Formula	Method	Remark	Result
In0.375Al0.625Sb/InAs on InP(001)	ML-HSE06 with spin–orbit coupling	this method failed a lab check	VBO (In0.375Al0.625Sb relative to InAs) 0.62 eV
In0.1875Ga0.8125As0.0625Sb0.9375–In0.75Al0.25As0.75Sb0.25 heterointerface, strained to GaSb (001)	ML-HSE06 with spin–orbit coupling	this method failed a lab check	VBO (In0.1875Ga0.8125As0.0625Sb0.9375 relative to In0.75Al0.25As0.75Sb0.25) 0.50 eV
GaP–Al0.8125Ga0.1875As0.1875Sb0.8125 heterointerface, strained to GaSb (110)	ML-HSE06 with spin–orbit coupling	this method failed a lab check	VBO (GaP relative to Al0.8125Ga0.1875As0.1875Sb0.8125) -0.09 eV
In0.3125Al0.6875P–In0.375Ga0.625P heterointerface, strained to Al0.6875Ga0.3125As (001)	ML-HSE06 with spin–orbit coupling	this method failed a lab check	VBO (In0.3125Al0.6875P relative to In0.375Ga0.625P) -0.35 eV
In0.4375Ga0.5625As0.25P0.75–Al0.8125Ga0.1875As0.75Sb0.25 heterointerface, strained to GaAs (001)	ML-HSE06 with spin–orbit coupling	this method failed a lab check	VBO (In0.4375Ga0.5625As0.25P0.75 relative to Al0.8125Ga0.1875As0.75Sb0.25) -0.33 eV
In0.375Ga0.625As0.0625Sb0.9375–In0.625Ga0.375As0.8125Sb0.1875 heterointerface, strained to In0.125Al0.875Sb (001)	ML-HSE06 with spin–orbit coupling	this method failed a lab check	VBO (In0.375Ga0.625As0.0625Sb0.9375 relative to In0.625Ga0.375As0.8125Sb0.1875) 0.25 eV
AlAs0.3125Sb0.6875–In0.5625Al0.4375As heterointerface, strained to GaAs0.0625Sb0.9375 (001)	ML-HSE06 with spin–orbit coupling	this method failed a lab check	VBO (AlAs0.3125Sb0.6875 relative to In0.5625Al0.4375As) 0.20 eV
Si0.9375Sn0.0625–AlAs0.9375P0.0625 heterointerface, strained to Ge (110)	ML-HSE06 with spin–orbit coupling	this method failed a lab check	VBO (Si0.9375Sn0.0625 relative to AlAs0.9375P0.0625) 0.64 eV
In0.1875Al0.5Ga0.3125As0.4375Sb0.5625/In0.4375Al0.5625As on GaSb(001)	ML-HSE06 with spin–orbit coupling	this method failed a lab check	VBO (In0.1875Al0.5Ga0.3125As0.4375Sb0.5625 relative to In0.4375Al0.5625As) 0.34 eV
In0.8125Ga0.1875As/InAs on InP(001)	ML-HSE06 with spin–orbit coupling	this method failed a lab check	VBO (In0.8125Ga0.1875As relative to InAs) -0.05 eV
Zn0.8125Mg0.1875S0.0625Se0.9375–In0.4375Ga0.5625As0.4375P0.5625 heterointerface, strained to ZnS0.4Te0.6 (110)	ML-HSE06 with spin–orbit coupling	this method failed a lab check	VBO (Zn0.8125Mg0.1875S0.0625Se0.9375 relative to In0.4375Ga0.5625As0.4375P0.5625) -0.89 eV
Al0.1875Ga0.8125Sb/InAs0.875P0.125 on InP(110)	ML-HSE06 with spin–orbit coupling	this method failed a lab check	VBO (Al0.1875Ga0.8125Sb relative to InAs0.875P0.125) 0.69 eV